Surrogate-model predictions

Within ML-HSE, the complex formed by a magnesium-for-gallium substitution and a gallium interstitial in monoclinic Ga2O3 is found to have a binding energy of the complex ((Mg_Ga-Ga_i)²⁺ formed from Mg_Ga⁻ + Ga_i³⁺, positive means attraction) of 2 eV. Cl on Si's site next to S on C's site in 4H-SiC in P63mc was studied in ML-HSE (remark: shallow levels aren't counted), where its (0/+) thermodynamic transition level below the conduction band edge equals 1.1 eV. The complex formed by a cadmium-for-calcium substitution and a scandium-for-calcium substitution in cubic CaF2 in Fm-3m was studied in surrogate HSE (remark: shallow levels aren't counted), where its (3−/2−) thermodynamic transition level above the valence band edge equals 9.38 eV. The complex formed by a tin-for-titanium substitution and an interstitial copper atom in tetragonal SrTiO3 was studied in surrogate HSE, where its binding energy of the complex ((Sn_Ti-Cu_i)⁺ formed from Sn_Ti⁰ + Cu_i⁺, positive means attraction) equals -0.1 eV. Diffusion of nitrogen-site arsenic via nitrogen vacancies in wurtzite GaN (singly negative) was studied in estimated HSE, where its migration barrier equals 4.5 eV. Within ML-HSE, the complex formed by substitutional silicon and substitutional zirconium in diamond (C) is found to have a binding energy of the complex ((Si_C-Zr_C)²⁻ formed from Si_C⁰ + Zr_C⁰ + 2 e⁻, positive means attraction) of -2.33 eV. Within surrogate HSE, the complex formed by a gallium-for-oxygen substitution and a zinc-for-indium substitution in bixbyite In2O3 in Ia-3 (remark: shallow levels aren't counted) is found to have a (0/2+) thermodynamic transition level above the valence band edge of 2.46 eV. Within ML-predicted r²SCAN, interstitial nitrogen (N_i) diffusion in rutile GeO2 (triply positive) is found to have a migration barrier of 1.47 eV. Diffusion of oxygen-site selenium via oxygen vacancies in θ-Al2O3 (net charge 0) was studied in ML-HSE, where its migration barrier equals 4.27 eV. Interstitial H next to interstitial vanadium (V, which isn't a vacancy) in diamond-cubic Ge in Fd-3m was studied in surrogate HSE, where its binding energy of the complex (p-type limit, EF = Ev, positive means attraction) equals 0.83 eV. Within estimated r²SCAN, Br migration by the interstitial mechanism in CdTe in F-43m (zinc-blende, charge +1) is found to have a migration barrier of 0.58 eV. The complex formed by a beryllium-for-aluminum substitution and a strontium-for-aluminum substitution in wurtzite AlN in P6_3mc was studied in surrogate HSE, where its binding energy of the complex (n-type limit, EF = Ec, positive means attraction) equals -0.2 eV.